Learned estimates of DFT results for real and hypothetical materials:

With ML-DFT-HSE06, we obtain for a vacant S site (Va(S)) in Na8Pd4TeS7 [Pm, no. 6] (remark: further charges may be stable) a transition level above valence band (0/-1) of 1.66 eV. With ML-r²SCAN+rVV10, we obtain for amorphous Hf49Ga43Pb8 oxide (remark: a learned potential made the glass) a Young's modulus of 115 GPa. Calculations on Ge2MoO7 [P21/c] with ML-DFT-HSE06 yield an estimated band gap of 3.64 eV. Calculations on the Li-Ta-Zn-Al compound LiTaZnAl [F-43m, no. 216] with ML-DFT-r2SCAN yield a shear modulus of 65 GPa. With ML-DFT-r2SCAN, we obtain for a neutral vacant Zr site (Va(Zr)) in Zr-Co-Pd compound ZrCo4Pd [F-43m, no. 216] (Zr-rich) a defect formation energy of 3.39 eV. Calculations on the sodium bismuth uranium sulfide NaBi2US6 [R3, no. 146] with ML-DFT-r2SCAN yield an electronic permittivity by r2SCAN of 8.5. Calculations on PbSe(100) deposited on BaZnOS(011), lattice match 2 with ML-r²SCAN+rVV10 (remark: this method failed a lab check) yield a work of separation of 0.57 J/m². Calculations on amorphous TaYO4 on Si3Ge with ML-r²SCAN with hybrid band edges (remark: a learned potential made the glass; this method failed a lab check) yield an electron barrier of 1.41 eV. Calculations on the yttrium molybdenum tungsten sulfide Y3MoW2S9 [P3m1, no. 156] with ML-DFT-HSE06 yield an estimated band gap of 1.11 eV. Calculations on Ti3FeSi5Ge [Pm-3m, no. 221] with ML-DFT-r2SCAN yield an estimated band gap of 0.00 eV. With ML-r²SCAN+rVV10, we obtain for the (001) surface of RbLiAgSbS4 [P-421m, no. 113] an ionization potential of 4.59 eV. With ML-DFT-HSE06, we obtain for N on Te's site in BaPdTe [I41md] (remark: further charges may be stable) a transition level above valence band (0/-1) of 0.60 eV.